Q: What does ML-DFT-r2SCAN give for a (20-23)-oriented surface of Zr2InSb (P6_3/mmc)?
A: The surface energy is 1.20 J/m2.